Estimated by a model fitted to DFT

Calculations on Ni(001) on Zr-ended Zr2SnC(0001) (211 MAX structure) with surrogate r2SCAN+rVV10 (remark: this method has passed no lab check, and failed one on pairs that react) yield a W_sep of 4.9 J/m2.
Calculations on a Pd(111)/B-ended MgB2(10−14) stack with surrogate r2SCAN+rVV10 (remark: this method has passed no lab check, and failed one on pairs that react) yield a W_sep of 3.7 J/m2.
With surrogate r2SCAN+rVV10, we obtain for an Os(0001)/B-ended AlB2(0001) stack (remark: this method has passed no lab check, and failed one on pairs that react) a W_sep of 4 J/m2.
With surrogate r2SCAN+rVV10, we obtain for a TaC(100)/ZrTe3(001) junction a W_sep of 0.8 J/m2.
Calculations on P63/mmc InSe(0001) on Fm-3m ZrO2(111) with surrogate r2SCAN+rVV10 yield a W_sep of 0.3 J/m2.
Calculations on R-3c InF3(01-12) on P42/mnm CoF2(100) with surrogate r2SCAN+rVV10 yield a W_sep of 0.8 J/m2.
With surrogate r2SCAN+rVV10, we obtain for Ccce AuSn4(010) on P4/mmm FePt(101) a W_sep of 2.5 J/m2.
With surrogate r2SCAN+rVV10, we obtain for a PtGe2(101)/Nb3B2(100) junction a W_sep of 3.8 J/m2.
With surrogate r2SCAN+rVV10, we obtain for a CuSe2(010)/cubic CuI(110) junction (remark: this method failed a lab check: work of separation) a W_sep of 0.4 J/m2.
Calculations on P63/mmc Ti(10-11) on R32 Ni3Se2(10-11) with surrogate r2SCAN+rVV10 yield a W_sep of 3.5 J/m2.
With surrogate r2SCAN+rVV10, we obtain for a K2Te(110)/Sr4As2O(001) junction a W_sep of 0.4 J/m2.
With surrogate r2SCAN+rVV10, we obtain for P21/m TaSe3(10-1) on Pm-3m TiRu(100) a W_sep of 2.9 J/m2.
With surrogate r2SCAN+rVV10, we obtain for a ScSb(100)/WN(10-10) junction a W_sep of 1 J/m2.
Calculations on a Cr(110)/4H-structured SiC(11−20) stack with surrogate r2SCAN+rVV10 (remark: this method failed its lab check) yield a W_sep of 3.8 J/m2.
With surrogate r2SCAN+rVV10, we obtain for Cu(001) on Ti2N(111) (anti-rutile structure) (remark: this method has passed no lab check, and failed one on pairs that react) a W_sep of 2.9 J/m2.
With surrogate r2SCAN+rVV10, we obtain for a Ba2BiSbO6(01-12)/LaSeF(10-10) junction a W_sep of 0.8 J/m2.